{"compound": "Pt₃Tl", "space_group": "P6₃/mmc, hexagonal", "method": "ML-r²SCAN", "B_0 [GPa]": 187}
{"compound": "CaLaMnNbO6", "space_group": "Pc", "method": "ML-r²SCAN", "electron band mass [m_0]": 5.5}
{"compound": "amorphous calcium-silicon-arsenic-selenium (15 at.% Ca, 10 at.% Si, 17 at.% As and 58 at.% Se)", "method": "ML-r2SCAN+rVV10", "remark": "a learned potential made the glass", "mass density (ρ) [g cm⁻³]": 3.94}
{"compound": "amorphous cobalt-aluminum-boron-sulfur (56 at.% Co, 21 at.% Al, 14 at.% B and 9 at.% S)", "method": "ML-r²SCAN", "remark": "a learned potential made the glass", "mass density (ρ) [g cm⁻³]": 6.52}
{"compound": "MnRh2O4", "space_group": "Fd-3m", "system": "(110) surface", "method": "ML-r2SCAN+U+rVV10", "VBM depth below vacuum [eV]": 4.74}
{"compound": "CaCoSi3", "space_group": "I4mm", "system": "(116) surface", "method": "ML-r²SCAN", "surface energy γ [J m⁻²]": 1.26}
{"compound": "In0.375Ga0.625As0.3125P0.6875/In0.1875Al0.8125P on GaAs(110)", "method": "ML-HSE06 with spin–orbit coupling", "remark": "this method failed a lab check", "conduction-band offset (second layer minus the first layer) [eV]": -0.07}
{"compound": "amorphous Si₁₄.₁Y₁₃.₇Al₁₀.₃O₅₆.₉N₄.₉", "method": "an ML model of a learned potential", "mass density (ρ) [g cm⁻³]": 3.65}
{"compound": "CoGa₃/Ge (110)", "method": "ML-r2SCAN with HSE06 band edges", "remark": "this method failed a lab check", "n-type Schottky barrier [eV]": 0.59}
{"compound": "amorphous Ga60Sn24Hf16 oxide", "method": "ML-r2SCAN with HSE06's shift", "remark": "a learned potential made the glass; this method failed a lab check", "estimated Tauc optical gap [eV]": 3.33}
{"compound": "InRh2", "space_group": "P63/mmc", "system": "(10-12) surface", "method": "ML-r²SCAN", "electron work function [eV]": 4.52}
{"compound": "YCuN₂", "space_group": "P6₃/mmc, hexagonal", "method": "ML-r²SCAN", "isotope-pure κ_ph at T = 300 K, averaged over directions (BTE, r2SCAN) [W/(m·K)]": 17.9}